Properties predicted by machine learning for real and hypothetical materials:

We ran ML-r²SCAN+rVV10 on a neutral Bi vacancy in CaNiBi (P63/mmc) (Bi-rich) and found that its ΔM_net is -0.01 μ_B.

When neutral V_O in CsPO3 (C222_1) (under oxygen-rich conditions) is calculated with ML-r2SCAN meta-GGA, the ΔM_net is 0.00 μ_B.

We ran ML-r2SCAN meta-GGA on neutral V_Cu in SrPdCu3 (I4mm) (under copper-rich conditions) and found that its ΔM_net is -0.01 μ_B.

We ran ML-r2SCAN meta-GGA on a neutral P vacancy in Zn2SnSiP4 (I-4) (P-rich) and found that its ΔM_net is 1.02 μ_B.

When neutral V_O in NiO2 (Pnma) (under oxygen-rich conditions) is calculated with ML-r²SCAN+U, the ΔM_net is 0.02 μ_B.

When neutral V_Ni in Ni31Sn12 (P321) (under nickel-rich conditions) is calculated with ML-r2SCAN meta-GGA, the ΔM_net is 0.00 μ_B.

When neutral V_O in NaInO2 (R-3m) (under oxygen-rich conditions) is calculated with ML-r2SCAN meta-GGA, the ΔM_net is 0.00 μ_B.

When neutral V_Zn in Mn3Zn5 (P-1) (under zinc-rich conditions) is calculated with ML-r2SCAN meta-GGA, the ΔM_net is 0.27 μ_B.

When neutral Vac_Pt in VPt3 (Pmmn) (under platinum-rich conditions) is calculated with ML-r2SCAN meta-GGA, the ΔM_net is 0.03 μ_B.

We ran ML-r2SCAN meta-GGA on neutral V_Y in YMoN2 (Pnma) (under yttrium-rich conditions) and found that its ΔM_net is 0.01 μ_B.

We ran ML-r2SCAN meta-GGA on a neutral Fe vacancy in Fe5Ag8 (I-43m) (Fe-rich) and found that its ΔM_net is -1.70 μ_B.

We ran ML-r2SCAN meta-GGA on neutral V_Ir in IrRh3 (Pm-3m) (under iridium-rich conditions) and found that its ΔM_net is -0.01 μ_B.

We ran ML-r2SCAN meta-GGA on neutral V_K in KBi(PO4)2 (R-3) (under potassium-rich conditions) and found that its ΔM_net is 0.92 μ_B.

When neutral V_O in ordered Si0.25Sn0.75O2 (Immm) (under oxygen-rich conditions) is calculated with ML-r2SCAN meta-GGA, the ΔM_net is 0.00 μ_B.

We ran ML-r2SCAN meta-GGA on neutral V_Tb in TbMnSi (P4/nmm) (under terbium-rich conditions) (remark: 4f moments left out) and found that its ΔM_net is 0.03 μ_B.

We ran ML-r²SCAN+U on neutral V_O in FeO2 (Pnma) (under oxygen-rich conditions) and found that its ΔM_net is 0.46 μ_B.

When a neutral Zn vacancy in Na2Cu9Zn3 (C222) (Zn-rich) is calculated with ML-r2SCAN meta-GGA, the ΔM_net is -0.01 μ_B.

We ran ML-r2SCAN meta-GGA on neutral V_Si in Ba5Si2N6 (C2/m) (under silicon-rich conditions) and found that its ΔM_net is 0.05 μ_B.

We ran ML-r2SCAN meta-GGA on a neutral Fe vacancy in Cs4Ta3Fe6Hg2 (P63/mmc) (Fe-rich) and found that its ΔM_net is 1.82 μ_B.

We ran ML-r2SCAN meta-GGA on a neutral Ga vacancy in MgGa2C2 (P-6) (Ga-rich) and found that its ΔM_net is 0.75 μ_B.

We ran ML-r2SCAN meta-GGA on neutral V_Ba in Ba6Zn2Ir9O26 (C2/m) (under barium-rich conditions) and found that its ΔM_net is 0.28 μ_B.

When a neutral N vacancy in BePdN2 (I-42d) (N-rich) is calculated with ML-r2SCAN meta-GGA, the ΔM_net is 0.18 μ_B.

We ran ML-r²SCAN+U on neutral V_O in Cr2TiO7 (P4/mmm) (under oxygen-rich conditions) and found that its ΔM_net is 2.04 μ_B.

We ran ML-r2SCAN meta-GGA on neutral V_Si in Cs2KTa3Si3S15 (P6_3mc) (under silicon-rich conditions) and found that its ΔM_net is 0.01 μ_B.